Surrogate-model predictions for real and hypothetical materials

Mn12RuSn3 (space group P1) was studied in ML-DFT-r2SCAN, where its C66 equals 60.7 GPa.